Machine-learning estimates, not calculations

rhombohedral perovskite LaAlO3, nearest-neighbor C_Al–Na_Al pair by ML-predicted HSE -> binding energy for Fermi energy at the valence band edge (positive = bound) 0.11 eV
rutile (TiO2), nearest-neighbor Ag_Ti–Sc_Ti pair by ML-estimated HSE (remark: shallow levels aren't counted) -> acceptor ionization energy (−/0) 0.48 eV
HfZrO4 (Pc), B on Hf's site next to Sc on Hf's site, an ordered alloy by surrogate HSE (remark: shallow levels aren't counted) -> transition level ε(4−/3−) measured from the VBM 5.37 eV
ferroelectric orthorhombic HfO2, nearest-neighbor F_O–La_Hf pair by ML-predicted HSE (remark: shallow levels aren't counted) -> transition level ε(2−/0) measured from the VBM 5.49 eV
3C-SiC (F-43m), Cl on C's site next to Ga on C's site by ML-estimated HSE -> binding energy for neutral defects (positive = bound) 1.9 eV
CaF2 (Fm-3m), Se migration by the interstitial mechanism, fluorite-type, charge +2 by surrogate r²SCAN -> migration barrier 1.62 eV
bixbyite In2O3, nearest-neighbor As_O–Nb_In pair by ML-predicted HSE -> binding energy for As_O^{3+} + Nb_In^{2+} → (As_O–Nb_In)^{5+} (positive = bound) -1.36 eV
rutile GeO2 (P42/mnm), As on Ge's site next to La on Ge's site by ML-HSE -> binding energy for As_Ge^{+} + La_Ge^{+} → (As_Ge–La_Ge)^{2+} (positive = bound) 0.18 eV
zinc-blende GaAs (F-43m), Cl on As's site next to interstitial Ga by estimated HSE -> binding energy for Cl_As^{0} + Ga_i^{+} + 2 e⁻ → (Cl_As–Ga_i)^{-} (positive = bound) 1.12 eV
cubic diamond (C), nearest-neighbor La_C–C_i pair by ML-predicted HSE (remark: shallow levels aren't counted) -> donor ionization energy (0/+) 3.17 eV
monoclinic ZrO2, nearest-neighbor Ca_Zr–Va_Zr pair by ML-estimated HSE (remark: shallow levels aren't counted) -> transition level ε(4−/2−) measured from the VBM 2.21 eV
diamond cubic Si (Fd-3m), As on Si's site next to interstitial Li by surrogate HSE -> binding energy for As_Si^{+} + Li_i^{+} + 2 e⁻ → (As_Si–Li_i)^{0} (positive = bound) 0.04 eV
beta-Ga2O3 (C2/m), Mo on Ga's site next to Re on Ga's site by estimated HSE -> binding energy for neutral defects (positive = bound) 0.25 eV
zinc-blende SiGe (F-43m), B on Ge's site next to Zn on Si's site, an ordered alloy by estimated HSE -> binding energy for B_Ge^{-} + Zn_Si^{-} → (B_Ge–Zn_Si)^{2-} (positive = bound) -0.25 eV
low quartz (SiO2), nearest-neighbor Cu_i–Cu_i pair by ML-predicted HSE (remark: shallow levels aren't counted) -> transition level ε(2−/0) measured from the VBM 7.12 eV
B1 MgO, nearest-neighbor Cl_O–N_i pair by ML-predicted HSE -> binding energy for Cl_O^{+} + N_i^{+} → (Cl_O–N_i)^{2+} (positive = bound) -0.43 eV
wurtzite ZnO (P63mc), interstitial Ni diffusion, neutral by surrogate HSE -> migration barrier 0.78 eV
alpha-Al2O3 (R-3c), Nb on Al's site next to Sn on Al's site by ML-estimated HSE -> binding energy for Nb_Al^{0} + Sn_Al^{-} → (Nb_Al–Sn_Al)^{-} (positive = bound) 0.78 eV
InGaZnO4 (P2/m), nearest-neighbor Ca_In–Va_Ga pair, modeled as an ordered alloy by ML-estimated HSE -> binding energy for neutral defects (positive = bound) 0.98 eV
α-GaN, nearest-neighbor H_i–O_i pair by ML-estimated HSE -> binding energy for H_i^{+} + O_i^{0} → (H_i–O_i)^{+} (positive = bound) 0.94 eV
NiSi (Pnma), Al migration by the vacancy mechanism, orthorhombic, on Si's site, paired with a vacancy of Si by ML-predicted r²SCAN -> migration barrier 1.7 eV
zinc blende InP (F-43m), nearest-neighbor Sr_In–Zn_In pair by ML-HSE -> binding energy for Fermi energy at mid-gap (positive = bound) -0.19 eV
zircon-type HfSiO4, nearest-neighbor Sr_Hf–Be_i pair by ML-estimated HSE (remark: shallow levels aren't counted) -> transition level ε(0/+) measured from the VBM 0.3 eV
zinc blende CdTe (F-43m), interstitial Ti diffusion, +2 charge state by ML-HSE -> migration barrier 1.05 eV
diamond-cubic Ge, nearest-neighbor Cl_Ge–Ge_i pair by ML-estimated HSE -> binding energy for Fermi energy at the valence band edge (positive = bound) 1.24 eV
WC-type TaN (P-6m2), vacancy-assisted diffusion of substitutional B on Ta sites by surrogate r²SCAN -> migration barrier 3.48 eV
beta-Si3N4 (P63/m), Ca on Si's site next to Sr on Si's site by ML-estimated HSE (remark: shallow levels aren't counted) -> transition level ε(0/+) measured from the VBM 0.59 eV
Cu2O (Pn-3m), nearest-neighbor Ge_Cu–Mo_Cu pair by surrogate HSE -> binding energy for Ge_Cu^{0} + Mo_Cu^{0} → (Ge_Cu–Mo_Cu)^{0} (positive = bound) 0.45 eV
2H-WSe2, nearest-neighbor Al_W–Se_i pair by ML-predicted HSE -> binding energy for Fermi energy at the valence band edge (positive = bound) 0.51 eV
cubic Y2O3 (Ia-3), nearest-neighbor Al_Y–Sc_Y pair by ML-predicted HSE (remark: shallow levels aren't counted) -> acceptor ionization energy (−/0) 5.31 eV
h-BN (P63/mmc), Ni on B's site next to interstitial Cr by surrogate HSE -> binding energy for neutral defects (positive = bound) 4.94 eV
zinc blende BAs (F-43m), interstitial Si diffusion, -1 charge state by ML-estimated r²SCAN -> migration barrier 1.37 eV